Surrogate-model predictions for real and hypothetical materials (not first-principles results).

## Fe2CS (I-42d), 300 K
ML-DFT (r2SCAN) results
isotopically pure lattice thermal conductivity: 18.7 W/(m K)

## Li3CuTe2 (P-4m2)
ML-r²SCAN+rVV10 results
mean lattice thermal conductivity with one isotope of each element at 300 K by the Boltzmann equation in r2SCAN: 2.72 W/(m K)

## BeSnAs2 (P-4m2), temperature: 300
ML-DFT (r2SCAN) results
mean lattice thermal conductivity with one isotope of each element at 300 K by the Boltzmann equation in r2SCAN: 38 W/(m K)

## Y2VO4(AsO4) (I-4m2)
ML-DFT (r2SCAN) results
mean lattice thermal conductivity with one isotope of each element at 300 K by the Boltzmann equation in r2SCAN: 9.0 W/(m K)

## KSrBi (Pnma), temperature: 300
ML-r²SCAN+rVV10 results
mean lattice thermal conductivity with one isotope of each element at 300 K by the Boltzmann equation in r2SCAN: 1.01 W/(m K)

## ordered Cd0.5Mg0.5Se (P-4m2)
ML-r²SCAN+rVV10 results
mean lattice thermal conductivity with one isotope of each element at 300 K by the Boltzmann equation in r2SCAN: 7.2 W/(m K)

## Ca4Al2As2Se3 (R-3m), 300 K
ML-DFT (r2SCAN) results
isotopically pure lattice thermal conductivity: 7.4 W/(m K)

## Y2AgAlS4 (P-1), 300 K
ML-DFT (r2SCAN) results
isotopically pure lattice thermal conductivity: 1.30 W/(m K)

## Ga2SSe2 (C2/m)
ML-r²SCAN+rVV10 results
mean lattice thermal conductivity with one isotope of each element at 300 K by the Boltzmann equation in r2SCAN: 4.4 W/(m K)

## LuCrO3 (Pnma), 300 K
ML-r²SCAN+U results
isotopically pure lattice thermal conductivity: 7.9 W/(m K)

## BiTeCl (P63mc), 300 K
ML-r²SCAN+rVV10 results
isotopically pure lattice thermal conductivity: 2.34 W/(m K)

## Sr4MnCrO8 (Cmmm), 300 K
ML-r²SCAN+U results
isotopically pure lattice thermal conductivity: 5.0 W/(m K)

## Ba3Cr2S6 (R-3c)
ML-DFT (r2SCAN) results
mean lattice thermal conductivity with one isotope of each element at 300 K by the Boltzmann equation in r2SCAN: 2.12 W/(m K)

## Rb3LuV2O8 (P-3m1)
ML-DFT (r2SCAN) results
mean lattice thermal conductivity with one isotope of each element at 300 K by the Boltzmann equation in r2SCAN: 1.05 W/(m K)

## BaHgS2 (Pnma)
ML-DFT (r2SCAN) results
mean lattice thermal conductivity with one isotope of each element at 300 K by the Boltzmann equation in r2SCAN: 0.94 W/(m K)

## Zn3Si4O10(OH)2 (P-1), 300 K
ML-r²SCAN+rVV10 results
isotopically pure lattice thermal conductivity: 4.2 W/(m K)